Estimated by a model fitted to DFT

Crystal; Functional; Remark; Ideal work of separation [J m⁻²]
LuRh₂(110) on a Hf₂N₂S(011̄1) substrate; ML-estimated r²SCAN+rVV10; this method failed a lab check: work of separation; 2.12
B₁₃C₂(011̄2) on a CaF₂(110) substrate; ML-estimated r²SCAN+rVV10; this method failed a lab check: work of separation; 1.28
BaMoO₃(110) on a GdTaO₄(001) substrate; ML-estimated r²SCAN+rVV10; this method failed a lab check: work of separation; 1.68
Nb(100) on a ZnV₂O₆(101̄) substrate; ML-estimated r²SCAN+rVV10; this method failed a lab check: work of separation; 3.29